Machine-learning estimates, not calculations

Q: What does ML-estimated r2SCAN+rVV10 give for Sb₂S₃(100) (Pnma) covered by PbTiO₃(110) (Pm-3m)?
A: The interfacial work of separation is 0.6 J/m2.

Q: What does ML-estimated r2SCAN+rVV10 give for Pm-3m HfRu(110) on Fm-3m Co2FeAl(110)?
A: The interfacial work of separation is 4.5 J/m2.

Q: What does ML-estimated r2SCAN+rVV10 give for PbSb₂O₆(10-12) (P-31m) covered by NaN₃(01-12) (R-3m)?
A: The interfacial work of separation is 0.6 J/m2.

Task: estimate the ML-estimated r2SCAN+rVV10 result for Hf(10-10) (P6₃/mmc) covered by CoAl(110) (Pm-3m).
Answer: interfacial work of separation 4 J/m2

Task: estimate the ML-estimated r2SCAN+rVV10 result for TbN(100) (Fm-3m) covered by PtCoO₂(0001) (R-3m) (remark: this method failed a lab check: work of separation).
Answer: interfacial work of separation 4 J/m2

Q: What does ML-estimated r2SCAN+rVV10 give for Ba₃V₂O₈(0001) (R-3m) covered by TiB₂(0001) (P6/mmm) (remark: this method failed a lab check: work of separation)?
A: The interfacial work of separation is 0.7 J/m2.

Task: estimate the ML-estimated r2SCAN+rVV10 result for BaSb₂O₆(11-20) (P-31m) covered by CoGe(001) (C2/m) (remark: this method failed a lab check: work of separation).
Answer: interfacial work of separation 1.7 J/m2

Task: estimate the ML-estimated r2SCAN+rVV10 result for MoO₃(100) (Pnma) covered by BiF₃(101) (Pnma).
Answer: interfacial work of separation 0.2 J/m2

Task: estimate the ML-estimated r2SCAN+rVV10 result for Pt(111) on Ti-ended Ti5Si3(0001) (Mn5Si3 structure) (remark: this method has passed no lab check, and failed one on pairs that react).
Answer: interfacial work of separation 5.5 J/m2

Q: What does ML-estimated r2SCAN+rVV10 give for Cu₃AsS₄(010) (Pmn2₁) covered by TiN(100) (Fm-3m) (remark: this method failed a lab check: work of separation)?
A: The interfacial work of separation is 1.1 J/m2.

Q: What does ML-estimated r2SCAN+rVV10 give for a film of K(110) on Sn-terminated Zr₂SnC(0001) (211 MAX structure) (remark: this method has passed no lab check, and failed one on pairs that react)?
A: The interfacial work of separation is 1.4 J/m2.

Task: estimate the ML-estimated r2SCAN+rVV10 result for a film of Ce(001) on LaScO₃(010) (orthorhombic perovskite structure) (remark: this method failed a lab check: a work of adhesion's change between two substrates).
Answer: interfacial work of separation 2.2 J/m2

Q: What does ML-estimated r2SCAN+rVV10 give for GaN(100) (F-43m) covered by Te₃SeO₈(001) (P-1)?
A: The interfacial work of separation is 0.9 J/m2.

Q: What does ML-estimated r2SCAN+rVV10 give for Fd-3m YRh2(110) on F-43m AlSb(110) (remark: this method failed a lab check: work of separation)?
A: The interfacial work of separation is 2.6 J/m2.

Task: estimate the ML-estimated r2SCAN+rVV10 result for I4/mcm Mo5Si3(100) on P63/mmc Os(0001).
Answer: interfacial work of separation 4.9 J/m2

Task: estimate the ML-estimated r2SCAN+rVV10 result for Ti₅Se₄(110) (I4/m) covered by Ni₃S₂(01-12) (R32).
Answer: interfacial work of separation 1.4 J/m2

Q: What does ML-estimated r2SCAN+rVV10 give for LaOBr(001) (P4/nmm) covered by LaRh(010) (Cmcm) (remark: this method failed a lab check: work of separation)?
A: The interfacial work of separation is 0.5 J/m2.

Task: estimate the ML-estimated r2SCAN+rVV10 result for AlNbO₄(20-1) (C2/m) covered by Ti(10-10) (P6₃/mmc) (remark: this method failed a lab check: work of separation).
Answer: interfacial work of separation 2.5 J/m2

Task: estimate the ML-estimated r2SCAN+rVV10 result for Cr₃C(010) (Pnma) covered by Ta₂Te₃(20-1) (C2/m).
Answer: interfacial work of separation 2.1 J/m2

Q: What does ML-estimated r2SCAN+rVV10 give for C2/m TiO(001) on Im-3m Cr(100)?
A: The interfacial work of separation is 2.2 J/m2.

Q: What does ML-estimated r2SCAN+rVV10 give for ZrB₁₂(110) (Fm-3m) covered by TiN(100) (Fm-3m)?
A: The interfacial work of separation is 2.3 J/m2.

Q: What does ML-estimated r2SCAN+rVV10 give for Ge₂As₂Te₅(0001) (P-3m1) covered by Cs(110) (Im-3m) (remark: this method failed a lab check: work of separation)?
A: The interfacial work of separation is 0.8 J/m2.

Task: estimate the ML-estimated r2SCAN+rVV10 result for MgSe(100) (Fm-3m) covered by Na₃AgO₂(001) (Ibam).
Answer: interfacial work of separation 0.5 J/m2

Q: What does ML-estimated r2SCAN+rVV10 give for La₂O₃(0001) (P-3m1) covered by Mn₂Au(001) (I4/mmm) (remark: this method failed a lab check: work of separation)?
A: The interfacial work of separation is 1.5 J/m2.

Q: What does ML-estimated r2SCAN+rVV10 give for Nb₅Te₄(110) (I4/m) covered by MoO₂(100) (P2₁/c)?
A: The interfacial work of separation is 0.8 J/m2.

Q: What does ML-estimated r2SCAN+rVV10 give for NbPd₃(101) (I4/mmm) covered by Ta₂Ni(101) (I4/mcm)?
A: The interfacial work of separation is 5.5 J/m2.

Q: What does ML-estimated r2SCAN+rVV10 give for ZrPtGe(001) (Pnma) covered by Sn(101) (I4₁/amd)?
A: The interfacial work of separation is 2.3 J/m2.

Task: estimate the ML-estimated r2SCAN+rVV10 result for BaI₂(001) (Pnma) covered by Ag(110) (Fm-3m) (remark: this method failed a lab check: work of separation).
Answer: interfacial work of separation 0.6 J/m2

Task: estimate the ML-estimated r2SCAN+rVV10 result for CuInS₂(101) (I-42d) covered by Ir₄Si₅(100) (P2₁/m) (remark: this method failed a lab check: work of separation).
Answer: interfacial work of separation 1.3 J/m2

Q: What does ML-estimated r2SCAN+rVV10 give for Pt₂B(0001) (P6₃/mmc) covered by LaMg₂(100) (Fd-3m)?
A: The interfacial work of separation is 3.3 J/m2.

Task: estimate the ML-estimated r2SCAN+rVV10 result for BaO(100) (Fm-3m) covered by Nb₄AlC₃(0001) (P6₃/mmc) (remark: this method failed a lab check: work of separation).
Answer: interfacial work of separation 1.1 J/m2

Task: estimate the ML-estimated r2SCAN+rVV10 result for IrSb₃(110) (Im-3) covered by V₃Si(110) (Pm-3n) (remark: this method failed a lab check: work of separation).
Answer: interfacial work of separation 3.4 J/m2